Surrogate-model predictions for known or invented materials (not first-principles results):

ML-r²SCAN predicts that the Mg2GeSe4 (100) surface [I-4] has an ionization energy of 6.0 eV. ML-r2SCAN+U+rVV10 gives the (112) surface of RaMn2O3 [Immm] an ionization energy of 3.4 eV. ML-r²SCAN predicts that the (001) surface of Ru3SeS5 [P21] has an ionization energy of 5.1 eV. ML-r²SCAN predicts that a (010) slab of hafnium zirconium palladium oxide Hf2Zr3Pd5O20 [Cmmm] has an ionization energy of 6.9 eV. ML-r²SCAN predicts that the (001) surface of Sn7O4N2 [P21] has an ionization energy of 4.8 eV. ML-r2SCAN+rVV10 predicts that a (10-1) slab of potassium trithiostannate (K2SnS3) [C2/m] has an ionization energy of 5.2 eV. ML-r²SCAN predicts that the (110) surface of CeYPdSe3 [Cmcm] has an ionization energy of 4.4 eV. ML-r²SCAN gives a (0001) slab of magnesium zinc beryllium oxide MgZnBeO3 [P6322] an ionization energy of 5.7 eV. ML-r2SCAN+rVV10 predicts that a (011) slab of calcium silver tungsten sulfide CaAg2WS4 [Imm2] has an ionization energy of 5.0 eV. ML-r²SCAN predicts that the (110) surface of BaSm2PtO5 [P4/mbm] (remark: 4f levels left out) has an ionization energy of 2.8 eV. ML-r²SCAN gives a (010) slab of magnesium tetraborate (MgB4O7) [Pmn21] an ionization energy of 7.1 eV. ML-r²SCAN gives the (100) surface of Na3Be2ZnGe2Sb4 [P-1] an ionization energy of 3.4 eV.